In place of calculations or measurements, all entries below give a machine-learned model's estimate of what the named method would yield. Some random noise has been added.

Going by ML-estimated r²SCAN, the segregation energy for substitutional Al where ScSi meets Ge (110) (remark: an idealized interface) should be about -0.3 eV.
Estimated complex binding energy (neutral pair from neutral constituents, energy released on pairing) for a Bi(As)-La(In) pair in CuAu-I ordered In0.5Ga0.5As (P-4m2, #115, an ordered alloy) (ML-estimated HSE): 0.70 eV.
The ML-estimated r²SCAN prediction for the interface segregation energy (lowest-energy interface site minus semiconductor bulk site) of Hf at an interstitial site at an interface site in the ScGe/Si (110) stack (remark: an idealized interface) is -2.7 eV.
ML-estimated r²SCAN puts the interfacial segregation energy (energy at the preferred interface site, taking the semiconductor interior as zero) for the Nb_i defect at the plane of contact between Co and SiGe (110) (remark: an idealized interface) at -1.83 eV.
ML-estimated HSE predicts the E_bind (energy cost of separating the pair) for neutral defects for interstitial H next to interstitial Na in zinc-blende SiGe (F-43m, an ordered alloy) to be 1.3 eV.
For the work of separation after relaxation for ZnWO4 (010) (wolframite type) covered first with 6.6 atoms/nm² of P and then with Sn (100) (remark: not checked against measurements), the ML-estimated r²SCAN value is 0.2 J m⁻².
Based on ML-estimated HSE, the binding energy E$_b$ (isolated defects minus complex) for neutral defects for the Fe$_{\mathrm{Cd}}$–Si$_{\mathrm{Te}}$ center in cubic CdTe is estimated at 1.73 eV.
For a film of AgMg (110) on ScB2 (10-11) (aluminium diboride type) with C at 1/4 monolayer coverage at the interface (remark: not checked against measurements), the interfacial work of separation (both surfaces relaxed, impurity retained by the one that binds it more strongly) expected from ML-estimated r²SCAN is 1.87 J m⁻².
Question: For the Cr_Ti–Ru_i pair in rutile TiO2, what is the pairing energy for neutral pair from neutral constituents (positive means attraction) in ML-estimated HSE? Answer: 2.7 eV.
The solute segregation energy (energy with the dopant at its preferred interface site less that with it in the semiconductor) for an interface between ZrGe2 and Si (001) containing As on a host lattice site (remark: an idealized interface), according to ML-estimated r²SCAN, is -0.7 eV.
With ML-estimated HSE, the association energy (neutral defects, positive = bound) for the C_O-Nb_i associate in anatase titanium dioxide (I4_1/amd, #141) is 4.5 eV.
When the Zn-N pair (Znᵢ–N_O) in alpha-quartz silicon(IV) oxide (P3₂21) is treated with ML-estimated HSE, the binding energy (positive if they attract) (between neutral defects) is 5.8 eV.
The work of separation (relaxed separated slabs minus the joined interface, per unit area, with the impurity on its preferred side) for Al (001) in contact with MoSi2 (001) (molybdenum disilicide type) across an interface containing 1/3 ML of H (remark: this method has passed no lab check, and failed one on pairs that react), according to ML-estimated r²SCAN+rVV10, is 2.02 J m⁻².
As for MoSi2 (110) (molybdenum disilicide type) covered first with a sheet density of 4.0e14 N atoms per cm² and then with Bi (0001) (remark: this method has passed no lab check, and failed one on pairs that react), the separation energy per unit area (after relaxation, impurity kept on the side that minimizes the energy) with ML-estimated r²SCAN+rVV10 comes out at 0.74 J m⁻².
The ML-estimated HSE value of the total binding energy (energy released on assembling the neutral cluster from isolated neutral defects) for a vacancy whose nearest neighbours include two Sn and two Al in elemental silicon-I is about 3.89 eV.
Evaluating the solute segregation energy (energy with the dopant at its preferred interface site less that with it in the semiconductor) for P at a site normally held by Ge sitting between the Sb (arsenic type) film and the Ge (001) surface (remark: an idealized interface) with ML-estimated r²SCAN gives -1.1 eV.
Checked the ML-estimated HSE defect-pair binding energy (all species neutral, positive for attraction) for the 1NN complex of an extra Mo atom on the monolayer with Sb on the Mo sublattice in ML MoTe2 and got 2.7 eV.
Property: work of adhesion (energy per area to part the interface into relaxed surfaces, leaving the impurity where the energy is lower); system: the La (001)/B-terminated TiB2 (0001) (aluminium diboride type) boundary decorated with S at an areal density of 3.2 nm^-2 (remark: not checked against measurements); ML-estimated r²SCAN value: 3.2 J m⁻².
